Machine-learning estimates, not calculations

{"compound": "Zr2Ni(101)/SiTe2(0001)", "method": "ML-r2SCAN+rVV10", "ideal work of separation [J m⁻²]": 3.03}
{"compound": "VH2(110)/LaZn(110)", "method": "ML-r2SCAN+rVV10", "ideal work of separation [J m⁻²]": 2.01}